Values estimated by a neural network for possibly hypothetical materials:

ML-HSE06+SOC gives an Al0.625Ga0.375P0.375Sb0.625/InAlSb (In fraction 0.4375) heterostructure, pseudomorphic on GaSb(001) (remark: this method failed a lab check) an electron barrier from the first layer into the second of 0.41 eV.
ML-HSE06+SOC gives a Zn0.8125Cd0.1875S0.625Te0.375/SiGe (Ge fraction 0.28125) heterostructure, pseudomorphic on GaAs(001) (remark: this method failed a lab check) an electron barrier from the first layer into the second of -0.41 eV.
ML-HSE06+SOC predicts that a GaP/Al0.8125Ga0.1875As0.25P0.75 heterostructure, pseudomorphic on GaAs(001) (remark: this method failed a lab check) has an electron barrier from the first layer into the second of -0.16 eV.
ML-HSE06+SOC gives an In0.25Al0.75As0.6875Sb0.3125/Ge heterostructure, pseudomorphic on AlAs0.875Sb0.125(110) (remark: this method failed a lab check) an electron barrier from the first layer into the second of -0.21 eV.